Surrogate-model predictions

1. monoclinic HfO2, complex of a barium atom occupying a hafnium site and phosphorus on the oxygen site: ML-estimated HSE06 (remark: shallow levels aren't counted) ε(+5/+3) referenced to the valence band edge 1.47 eV